# A fitted model's guesses for real and hypothetical materials

Q: What does ML-r2SCAN+rVV10 give for the Ir (100)/single-layer GaS junction?
A: The unrelaxed work of separation is 1.44 J/m².

Task: estimate the ML-DFT-r2SCAN result for the BaCN$_{2}$(10-14) surface (No. 161).
Answer: ionization energy 4.01 eV

Task: estimate the ML-DFT-r2SCAN result for Y$_{2}$Co$_{3}$B$_{5}$ (No. 44).
Answer: shear modulus 127 GPa

Q: What does ML-r2SCAN+U+rVV10 give for Li5Fe7O12 (P2/m)?
A: The predicted band gap is 0.55 eV.

Task: estimate the ML-r2SCAN+rVV10 with HSE06 band edges result for P2/c GdTaO4(001) on F-43m ZnSe(110) (remark: 4f levels left out).
Answer: valence offset (film less substrate) -2.76 eV

Task: estimate the ML-DFT-HSE06 result for CsRbSiTe$_{3}$ (No. 12).
Answer: predicted band gap 1.92 eV

Q: What does ML-DFT-r2SCAN give for YF$_{3}$ (No. 11)?
A: The shear modulus is 51 GPa.

Task: estimate the ML-DFT-r2SCAN result for NaNpF6 (Fm-3m).
Answer: predicted band gap 1.20 eV

Q: What does ML-r2SCAN+rVV10 give for BaLa$_{4}$Se$_{6}$ (No. 63)?
A: The plasma frequency is 2.08 eV.

Q: What does ML-HSE06 + SOC give for the junction between In$_{0.4375}$Ga$_{0.5625}$As$_{0.625}$P$_{0.375}$ and AlP$_{1-x}$Sb$_{x}$ (x = 0.375), coherently strained to (001)-oriented GaAs$_{0.75}$P$_{0.25}$ (remark: this method failed a lab check)?
A: The electron barrier from the first layer into the second is -0.02 eV.

Q: What does ML-DFT-r2SCAN give for BaZnSnSe4 (I-4) (remark: without LO-TO splitting)?
A: The highest zone-center phonon frequency is 245 cm-1.

Task: estimate the ML-r2SCAN+D3 result for a-Si$_{0.13}$Sb$_{0.27}$Te$_{0.6}$ (remark: a learned potential made the glass).
Answer: formation energy 0.02 eV/atom

Task: estimate the ML-DFT-HSE06 result for Li$_{2}$MgAs$_{2}$ (No. 127).
Answer: predicted band gap 0.00 eV

Q: What does ML-DFT-r2SCAN give for Mn3Ta on amorphous ZrO2 (remark: a learned potential made the glass)?
A: The unrelaxed work of separation is 3.31 J/m².

Task: estimate the ML-DFT-r2SCAN result for Ir solute in Au at 800 K.
Answer: free energy of segregation to grain boundaries -0.06 eV

Task: estimate the ML-DFT-r2SCAN result for the (100) surface of LaMoAl (Pnma).
Answer: surface energy 1.17 J/m2